Surrogate-model predictions

* Mo₃Te₄(101̄1)/Tc(101̄0): ML-estimated r2SCAN+rVV10 W_sep 2.07 J m⁻²
* Pnma PdGe(101) on P63/mmc Zr(0001): ML-estimated r2SCAN+rVV10 W_sep 3.65 J m⁻²
* Pm-3m TmIn3(111) on P-6m2 MoP(10-11): ML-estimated r2SCAN+rVV10 W_sep 2.65 J m⁻²
* Pm-3m YPt3(100) on Fd-3m MgAl2O4(100): ML-estimated r2SCAN+rVV10 (remark: this method failed a lab check: work of separation) W_sep 2.34 J m⁻²
* I4/m Ta4N5(001) on Pm-3m MgAg(110): ML-estimated r2SCAN+rVV10 W_sep 1.65 J m⁻²
* MoB₂(101̄4)/MgAg(111): ML-estimated r2SCAN+rVV10 W_sep 2.25 J m⁻²
* Sr(001) on PtSi(111) (MnP structure): ML-estimated r2SCAN+rVV10 (remark: this method has passed no lab check, and failed one on pairs that react) W_sep 2.19 J m⁻²
* Pd₄Se(100)/TiIr₃(100): ML-estimated r2SCAN+rVV10 W_sep 5.21 J m⁻²
* ZrSi₂(021)/Ge₄As₂Te₇(0001): ML-estimated r2SCAN+rVV10 (remark: this method failed a lab check: work of separation) W_sep 0.71 J m⁻²
* ZrIr₃(110)/ThOSe(001): ML-estimated r2SCAN+rVV10 (remark: this method failed a lab check: work of separation) W_sep 2 J m⁻²
* LaMg₃(100)/Fe₃O₄(100): ML-estimated r2SCAN+rVV10 W_sep 2.25 J m⁻²
* In(001)/RuAl₂(111): ML-estimated r2SCAN+rVV10 (remark: this method failed a lab check: work of separation) W_sep 1.83 J m⁻²